Machine-learning estimates for possibly hypothetical materials (not first-principles results)

When Ga₄NiSc₅ (space group #123) is calculated with ML-DFT-r2SCAN, the predicted energy gap is 0.0 eV.

We ran ML-DFT-r2SCAN on BaPd₇O₈ (space group #225) and found that its predicted energy gap is 0.0 eV.

We ran ML-r2SCAN+U on ThZn2O4 (space group I-4) and found that its predicted energy gap is 2.8 eV.

We ran ML-DFT-r2SCAN on ZnCu₂K₃F₉ (space group #164) and found that its predicted energy gap is 0.0 eV.

When Ga₂RhMn (space group #225) is calculated with ML-DFT-r2SCAN, the predicted energy gap is 0.0 eV.

When Ir₇Bi₃FeGa₂₁Sr₁₆ (space group #35) is calculated with ML-DFT-PBEsol, the predicted energy gap is 0.0 eV.

When InAuAs₂ (space group #12) is calculated with ML-DFT-r2SCAN, the predicted energy gap is 0.0 eV.

When ZrTa4V2Ga6 (space group Immm) is calculated with ML-DFT-r2SCAN, the predicted energy gap is 0.0 eV.

We ran ML-DFT-r2SCAN on Ru₂Y₃La₂ (space group #12) and found that its predicted energy gap is 0.0 eV.

When L12 Ni₃Cu is calculated with ML-DFT-r2SCAN, the predicted energy gap is 0.0 eV.

When Ta4Nb3Pd (space group P4/mmm) is calculated with ML-DFT-r2SCAN, the predicted energy gap is 0.0 eV.

We ran ML-r2SCAN+U on Ca4Hf4Mn3GeO19 (space group Cmmm) and found that its predicted energy gap is 0.9 eV.